Estimated by a model fitted to DFT

Q: What does ML-estimated r2SCAN+rVV10 give for nickel (100) covered by Mo3Ge (100)?
A: The work of separation is 4.9 J/m².

Task: estimate the ML-estimated r2SCAN+rVV10 result for barium oxide (100) covered by titanium disilicide (010) [Cmcm] (remark: this method failed a lab check: work of separation).
Answer: work of separation 1.1 J/m²